{"formula": "Cu5ScS4", "sg": "Immm", "xc": "ML-DFT-r2SCAN", "electron-polaron binding energy E_b [meV]": 16}
{"formula": "WOsCsO6", "sg": "Imma", "xc": "ML-DFT-r2SCAN", "electron-polaron binding energy E_b [meV]": 109}
{"formula": "SnCa2Se3F2", "sg": "Pnma", "xc": "ML-DFT-r2SCAN", "electron-polaron binding energy E_b [meV]": 65}
{"formula": "Ca2BaN2", "sg": "P-3m1", "xc": "ML-DFT-r2SCAN", "electron-polaron binding energy E_b [meV]": 80}
{"formula": "NbHoSr2O6", "sg": "Fm-3m", "xc": "ML-DFT-r2SCAN", "electron-polaron binding energy E_b [meV]": 222}
{"formula": "TiB2O5", "sg": "P21/c", "xc": "ML-DFT-r2SCAN", "electron-polaron binding energy E_b [meV]": 362}
{"formula": "Mg2OS", "sg": "Cm", "xc": "ML-DFT-r2SCAN", "electron-polaron binding energy E_b [meV]": 78}
{"formula": "TaGaCa2O6", "sg": "I4/m", "xc": "ML-DFT-r2SCAN", "electron-polaron binding energy E_b [meV]": 293}
{"formula": "ThK2Cl8", "sg": "C2/m", "xc": "ML-r²SCAN+rVV10 and r²SCAN", "electron-polaron binding energy E_b [meV]": 192}
{"formula": "RaCa6O17P4", "sg": "R-3m", "xc": "ML-DFT-r2SCAN", "electron-polaron binding energy E_b [meV]": 174}
{"formula": "SnBa2Se3F2", "sg": "Pnma", "xc": "ML-DFT-r2SCAN", "electron-polaron binding energy E_b [meV]": 71}
{"formula": "RuSbS", "sg": "R3", "xc": "ML-DFT-r2SCAN", "electron-polaron binding energy E_b [meV]": 14}
{"formula": "Pt2La2O7", "sg": "Fd-3m", "xc": "ML-DFT-r2SCAN", "electron-polaron binding energy E_b [meV]": 67}
{"formula": "Ga3Sc3Si2O5", "sg": "P6_3/mmc", "xc": "ML-DFT-r2SCAN", "electron-polaron binding energy E_b [meV]": 60}
{"formula": "SeO3", "sg": "Pc", "xc": "ML-r²SCAN+rVV10 and r²SCAN", "electron-polaron binding energy E_b [meV]": 133}
{"formula": "SnK2I4", "sg": "Cmmm", "xc": "ML-r²SCAN+rVV10 and r²SCAN", "electron-polaron binding energy E_b [meV]": 62}
{"formula": "RhYS3", "sg": "Pnma", "xc": "ML-DFT-r2SCAN", "electron-polaron binding energy E_b [meV]": 24}
{"formula": "GaSbO4", "sg": "I4_1md", "xc": "ML-DFT-r2SCAN", "electron-polaron binding energy E_b [meV]": 81}
{"formula": "AlSrPO", "sg": "P6_3mc", "xc": "ML-DFT-r2SCAN", "electron-polaron binding energy E_b [meV]": 56}
{"formula": "Ga2ZnTeS3", "sg": "P1", "xc": "ML-DFT-r2SCAN", "electron-polaron binding energy E_b [meV]": 19}
{"formula": "ordered Mg0.75Cd0.25Se", "sg": "Pmn2_1", "xc": "ML-r²SCAN+rVV10 and r²SCAN", "electron-polaron binding energy E_b [meV]": 25}
{"formula": "RbClO4", "sg": "F-43m", "xc": "ML-DFT-r2SCAN", "electron-polaron binding energy E_b [meV]": 148}
{"formula": "Li12La2CuAs7", "sg": "C2", "xc": "ML-r²SCAN+rVV10 and r²SCAN", "electron-polaron binding energy E_b [meV]": 32}
{"formula": "TaCr3O7", "sg": "P-1", "xc": "ML-DFT-r2SCAN", "electron-polaron binding energy E_b [meV]": 181}